AgTe14Pd9 [R3]
functional: ML-r2SCAN+rVV10
modulus of elasticity in shear: 21.1 GPa

NaCuO2 (sodium cuprate(III)) [I41/a]
functional: ML-r2SCAN+U
modulus of elasticity in shear: 40.4 GPa

Pd4Pt2Au [C2/m]
functional: ML-r²SCAN
modulus of elasticity in shear: 51 GPa

Ru5Rh7 [Cmmm]
functional: ML-r2SCAN+rVV10
modulus of elasticity in shear: 191 GPa